Surrogate-model predictions for known or invented materials

With ML-DD-RSH-CAM with spin-orbit coupling, we obtain for tetragonal Mo2CrO6 in #136 a predicted energy band gap of 1.22 eV.

Calculations on tetragonal potassium diiodoargentate (KAgI2) in #113 with ML-HSE06 yield a predicted energy band gap of 3.10 eV.

Calculations on cubic TiMnHg2O6 in #225 with ML-HSE06 yield a predicted energy band gap of 2.05 eV.

With ML-HSE06, we obtain for TiPd4AlP in P4/mmm a predicted energy band gap of 0.00 eV.

With ML-HSE06, we obtain for tetragonal GaAgSiSe4 in #82 a predicted energy band gap of 2.76 eV.

With ML-HSE06, we obtain for monoclinic RuNiLi4O6 in #5 a predicted energy band gap of 1.91 eV.

Calculations on SrCaSiO4 in Pnma with ML-evGW0 yield a predicted energy band gap of 7.56 eV.

With ML-HSE06, we obtain for triclinic Sb2WN4 in #2 a predicted energy band gap of 1.13 eV.

Calculations on orthorhombic calcium disulfide (CaS2) in #64 with ML-HSEsol yield a predicted energy band gap of 2.31 eV.

With ML-HSE06, we obtain for hexagonal Li2Y5Te2 in #191 a predicted energy band gap of 0.00 eV.

Calculations on monoclinic PIr2Se2 in #11 with ML-HSE06 yield a predicted energy band gap of 0.00 eV.

With ML-HSE06, we obtain for Li4Ca4Zn4Ta7NbN20 in P1 a predicted energy band gap of 3.09 eV.

With ML-HSE06, we obtain for monoclinic Dy2(HAsO3)3·H2O in #14 (remark: 4f levels left out) a predicted energy band gap of 6.26 eV.

Calculations on tetragonal potassium bisulfide (KSH) in #87 with ML-HSE06 yield a predicted energy band gap of 4.79 eV.

With ML-HSE06, we obtain for CoS6F2 in P21 a predicted energy band gap of 2.64 eV.

With ML-DD-RSH-CAM with spin-orbit coupling, we obtain for monoclinic Cr5KSe8 in #12 a predicted energy band gap of 1.11 eV.

With ML-HSE06, we obtain for MgGa2Te4 in Pmmn a predicted energy band gap of 1.09 eV.

With ML-HSE06, we obtain for Ag4TiTe5 in I4 a predicted energy band gap of 0.00 eV.

Calculations on cubic Zn3Sb2Se6 in #217 with ML-HSE06 yield a predicted energy band gap of 2.46 eV.

With ML-HSE06, we obtain for monoclinic TaOAt2Br in #12 a predicted energy band gap of 1.44 eV.

Calculations on trigonal Zn4CdTe5 in #156 with ML-HSE06 yield a predicted energy band gap of 1.84 eV.

With ML-HSE06, we obtain for orthorhombic Sn3Ag10Cd6Cs3F26 in #47 a predicted energy band gap of 0.00 eV.

Calculations on Sr2YCu2NbO8 in P4/mmm with ML-HSE06 yield a predicted energy band gap of 2.39 eV.

With ML-DD-r²SCANH with spin-orbit coupling, we obtain for CaCdBi4Te8 in P-421m a predicted energy band gap of 0.71 eV.

With ML-GW (G0W0@r²SCAN), we obtain for orthorhombic Sc3LuBa2O8 in #60 a predicted energy band gap of 5.64 eV.

Calculations on rhombohedral MgCd3Br8 in #166 with ML-HSE06 yield a predicted energy band gap of 4.06 eV.

Calculations on monoclinic Al4O5F2 in #12 with ML-G0W0 with spin-orbit coupling yield a predicted energy band gap of 8.56 eV.

With ML-HSE06, we obtain for Ti6V3Cu2S6N5 in P4/mmm a predicted energy band gap of 0.00 eV.

Calculations on monoclinic Sn9Ga4Ru8 in #15 with ML-HSE06 yield a predicted energy band gap of 0.35 eV.

With ML-HSE06, we obtain for bilayer iridate Ir2Sr3O7 in #139 a predicted energy band gap of 0.00 eV.

Calculations on monoclinic Be2MgH6 in #4 with ML-HSE06 yield a predicted energy band gap of 5.89 eV.

With ML-HSE06, we obtain for monoclinic NbRhSe4 in #8 a predicted energy band gap of 0.38 eV.